| Compound | Symmetry | Case | Method | Remark | Result |
|---|---|---|---|---|---|
| Sc4Ba3O9 | R3, #146 | - | ML-HSE06, on the structure from r2SCAN | - | electronic permittivity in HSE06 4.0 |
| Ti3SiC2 (0001) [P6_3/mmc] contact to ZnTe (110) [F-43m], lattice match 2 | - | - | ML-r2SCAN+rVV10 with HSE06 band edges | this method failed a lab check | electron barrier 0.6 eV |
| calcium metal | Fm-3m, #225 | Co as a dilute alloying solute | ML-r²SCAN | - | heat of solution from its element 1.1 eV |
| In2NaPSe2 | I-4m2, #119 | F replacing Se (FSe) | ML-r2SCAN with HSE06 band edges | further charges may be stable | transition level above valence band (0/-1) 1.4 eV |